Crystal & Symmetry & Theory & Predicted E$_{g}$ [eV] \\
\hline
Cs$_{4}$P$_{2}$Se$_{2}$S$_{2}$O$_{3}$ & No. 62 & ML-hybrid DFT (HSE06) & 4.13 \\
NbAu2SiTe4 & I-42m & ML-hybrid DFT (HSE06) & 0.00 \\
In6SbO12 & R-3 & ML-hybrid DFT (HSE06) & 0.00 \\
AlZn8Co15S32 & R3m & ML-hybrid DFT (HSE06) & 1.78 \\
AsP$_{3}$S$_{6}$ & No. 2 & ML-HSE06+D3 & 2.96 \\
Ba$_{2}$Sr$_{2}$ScH$_{8}$Au & No. 62 & ML-G0W0 with spin-orbit coupling & 2.15 \\
orthorhombic BiAl3Te3 & C2221 & ML-hybrid DFT (HSE06) & 1.79 \\
CuGa$_{3}$Se$_{5}$ & No. 21 & ML-hybrid DFT (HSE06) & 1.59 \\
MnIr$_{2}$ & No. 12 & ML-hybrid DFT (HSE06) & 0.00 \\
Sr$_{5}$Sb$_{2}$O$_{2}$ & No. 12 & ML-hybrid DFT (HSE06) & 1.70 \\
SbP3O9 & C2221 & ML-G0W0 with spin-orbit coupling & 7.53 \\
Cd(N3)2 & I4/mmm & ML-HSE06 with spin-orbit coupling & 3.93 \\